Estimated by a model fitted to DFT

1. Pm-3n Nb3Sn(111) on Fm-3m Cs2PtCl6(111): surrogate r²SCAN+rVV10 (remark: this method failed a lab check: work of separation) work of separation W_sep 1.5 J/m2
2. LaRh2(110)/AlGaN2(100) [wurtzite (11-20)] junction: surrogate r²SCAN+rVV10 (remark: this method failed a lab check: work of separation) work of separation W_sep 2.2 J/m2
3. I41/amd MoB(001) on Pm-3m YZn(100): surrogate r²SCAN+rVV10 work of separation W_sep 3.5 J/m2
4. V(110)/TbMg(110) junction: surrogate r²SCAN+rVV10 work of separation W_sep 2.8 J/m2
5. Rh(111) in contact with AlF3(10−10): surrogate r²SCAN+rVV10 (remark: this method failed a lab check: a work of adhesion's change between two substrates) work of separation W_sep 0.2 J/m2
6. Pm-3m ThRh3(111) on P4/mmm Sr2Nb5O9(001): surrogate r²SCAN+rVV10 work of separation W_sep 1.9 J/m2
7. ScGe2(010)/PtGe2(010) junction: surrogate r²SCAN+rVV10 work of separation W_sep 2.3 J/m2
8. SrPd5(0001)/hexagonal MoS2(0001) junction: surrogate r²SCAN+rVV10 (remark: this method failed a lab check: work of separation) work of separation W_sep 1.6 J/m2
9. Pm-3m SrMg(110) on P-43m Cu3TaSe4(110): surrogate r²SCAN+rVV10 (remark: this method failed a lab check: work of separation) work of separation W_sep 1.5 J/m2
10. Pt(100)/CdGeAs2(110) junction: surrogate r²SCAN+rVV10 (remark: this method failed a lab check: work of separation) work of separation W_sep 3.5 J/m2
11. Sc5Ge3(0001)/hexagonal CdS(0001)A junction: surrogate r²SCAN+rVV10 (remark: this method failed a lab check: work of separation) work of separation W_sep 2.2 J/m2
12. GaSe(0001) [P63/mmc]/Cu2SiSe3(010) junction: surrogate r²SCAN+rVV10 work of separation W_sep 0.2 J/m2
13. TlBr(110)/UO3(100) junction: surrogate r²SCAN+rVV10 work of separation W_sep 0.5 J/m2
14. SrSnO3(101)/BiInO3(110) junction: surrogate r²SCAN+rVV10 work of separation W_sep 1.5 J/m2
15. ScSe(100)/ThSe(100) junction: surrogate r²SCAN+rVV10 work of separation W_sep 0.6 J/m2
16. Ti2O(01-11)/Au2O3(110) junction: surrogate r²SCAN+rVV10 (remark: this method failed a lab check: work of separation) work of separation W_sep 6.6 J/m2
17. ErAs(100)/PbTe(100) junction: surrogate r²SCAN+rVV10 (remark: this method failed a lab check: work of separation) work of separation W_sep 0.6 J/m2
18. TaB2(10-11)/HfSi2(001) junction: surrogate r²SCAN+rVV10 work of separation W_sep 2.6 J/m2
19. P63/mmc AlTi4N3(0001) on P21/c Sr2B2O5(101): surrogate r²SCAN+rVV10 (remark: this method failed a lab check: work of separation) work of separation W_sep 0.6 J/m2
20. W2B(101)/NdCd(110) junction: surrogate r²SCAN+rVV10 work of separation W_sep 3.3 J/m2
21. C2/m TaSb2(001) on Pm-3m BaSnO3(110): surrogate r²SCAN+rVV10 (remark: this method failed a lab check: work of separation) work of separation W_sep 3 J/m2
22. TiB2(0001)/Rb2S(111) junction: surrogate r²SCAN+rVV10 (remark: this method failed a lab check: work of separation) work of separation W_sep 0.5 J/m2
23. YB4(001)/K2PtCl6(100) junction: surrogate r²SCAN+rVV10 (remark: this method failed a lab check: work of separation) work of separation W_sep 1.3 J/m2
24. P6422 TaSi2(10-11) on Pnnm CaBr2(100): surrogate r²SCAN+rVV10 (remark: this method failed a lab check: work of separation) work of separation W_sep 0.4 J/m2